Crystal & Symmetry & System & Theory & Remark & Result \\
\hline
orthorhombic Mg$_3$SbP & Pba2 & - & ML-r2SCAN+rVV10 & - & highest LO phonon frequency at Γ 385 1/cm \\
Rb3Al2H9OsPt3 & I4mm & - & ML-r2SCAN shifted to the HSE06 gap & - & α$_{dir}$(589 nm) 2.3 per μm \\
Y13SnBi10Pd4Pt10 & P-1 & - & ML-r2SCAN & - & formation energy E$_f$ calculated with spin–orbit coupling (SOC) -1.02 eV atom⁻¹ \\
NiTi2O5 & Cmcm & - & ML-r2SCAN & - & non-SOC r2SCAN band gap 1.80 eV \\
triclinic C$_{12}$H$_{14}$CrN$_4$O$_5$Se$_2$ & P$\bar{1}$ & - & ML-r2SCAN+rVV10 & - & elastic modulus c$_{12}$ 9 GPa \\
hexagonal AsPoCl & P6$_3$mc & - & ML-r2SCAN+rVV10 & - & energy of the next conduction band above the lowest one 0.78 eV \\
trigonal SrKGaF$_6$ & P$\bar{3}$1c & - & ML-r2SCAN shifted to the HSE06 gap & - & refractive index along the c axis at 589 nm 1.38 \\
orthorhombic NaCdZrF$_7$ & Cmcm & - & ML-r2SCAN & - & rate of change of the band gap with pressure 35 meV/GPa \\
cubic LaIn$_3$ & Pm$\bar{3}$m & - & ML-r2SCAN & - & universal anisotropy index (5G_V/G$_R$ + K$_V$/K$_R$ − 6) 0.066 \\
Co6Ni4Te3Au2Se & P3m1 & - & ML-r2SCAN & - & imaginary permittivity ε″ at 633 nm 18.9 \\
triclinic Lu$_2$CuFeO$_5$ & P$\bar{1}$ & T = 300 K & ML-r2SCAN & - & lattice contribution to the thermal diffusivity 1.96 mm²/s \\
monoclinic Ba$_6$Zn$_3$Ge$_5$ & Cm & - & ML-r2SCAN & - & smallest intraband plasma frequency 0.46 eV \\
hexagonal Zn(0001) on tetragonal Co$_2$B(110), fit 3 & - & - & ML-r2SCAN+rVV10 & - & interfacial contact potential -0.50 eV \\
amorphous Fe70P20Cr10 & - & - & ML-r2SCAN & a learned potential made the glass & mean coordination number ⟨r⟩ 12.3 \\
Sr8In2Sn & C2/m & - & ML-r2SCAN & - & cohesion energy calculated with SO coupling 2.41 eV atom⁻¹ \\
trigonal Sr$_5$Nb$_4$O$_{15}$ & P$\bar{3}$m1 & T = 300 K & ML-r2SCAN & - & κ-weighted median phonon relaxation time 2.11 ps \\
YZnAu2 & P1 & - & ML-r2SCAN & - & imaginary dielectric function ε$_2$ (interband only) at 1 eV 42.5 \\
glassy ZrO$_2$-BaO-Ta$_2$O$_5$-CaO (22.1 mol% BaO, 10.5 mol% Ta$_2$O$_5$ and 9.9 mol% CaO, balance ZrO$_2$) & - & - & ML-r2SCAN+rVV10 & a learned potential made the glass & average bond length 2.291 Å \\
rhombohedral PdMn$_2$Cu & R$\bar{3}$m & - & ML-r2SCAN & - & transport spin polarization P$_t$ 32 % \\
monoclinic TiPd$_2$Mg$_2$ & C2/m & - & ML-r2SCAN & - & unscreened Drude ħω_p 3.62 eV \\
orthorhombic La$_3$BiC & Cmcm & - & ML-r2SCAN+rVV10 & - & E$_{coh}$ per atom 5.29 eV atom⁻¹ \\
monoclinic Sr$_2$Lu$_2$Al$_4$Pd & Pm & - & ML-r2SCAN & - & unscreened Drude ħω_p 2.95 eV \\
cubic TaRe & Fd$\bar{3}$m & neutral Re vacancy defect, Re-rich limit & ML-r2SCAN & - & E$_f$ (unrelaxed) 3.14 eV \\
triclinic Bi$_{25}$GaO$_{39}$ & P1 & Ga-site Ni, at the defect's most favorable μ limit & ML-r2SCAN with HSE06 band edges & further charges may be stable & formation energy at the VBM for charge state 0 1.00 eV \\
glassy SiO$_2$-MgO-Al$_2$O$_3$-TiO$_2$ (31 mol% MgO, 11.8 mol% TiO$_2$ and 7 mol% Al$_2$O$_3$, balance SiO$_2$) & - & - & ML-r2SCAN with HSE06's shift & a learned potential made the glass; this method failed a lab check & n at 633 nm 1.651 \\
Cr2MnPd & P4/mmm & - & ML-r2SCAN & - & R$_{min}$ at the reflectivity dip 44.0 % \\
tetragonal sodium zinc orthosilicate & I$\bar{4}$ & - & ML-r2SCAN & - & m$_e$* (∥ ab) 0.44 m₀ \\
orthorhombic Ti$_2$MgN & Cmcm & neutral Mg vacancy defect & ML-r2SCAN & - & net moment change per monovacancy (ΔM$_{vac}$) 0.003 Bohr magnetons \\
monoclinic Ba$_2$Au$_6$FeAs & C2/m & - & ML-r2SCAN & - & LSPR quality factor −ε′/ε″ (λ = 633 nm) 0.17 \\
orthorhombic RbY$_3$O$_5$ & Pnma & - & ML-HSE06 & - & atomic volume 16.5 Å^3/atom \\
tetragonal Nb$_4$CoRh & I422 & - & ML-r2SCAN & - & B/G ratio 3.15 \\
Mo2O2BrCl5 & Cm & - & ML-r2SCAN+U & - & estimated logarithmic volume derivative of the minimum direct bandgap 0.64 eV \\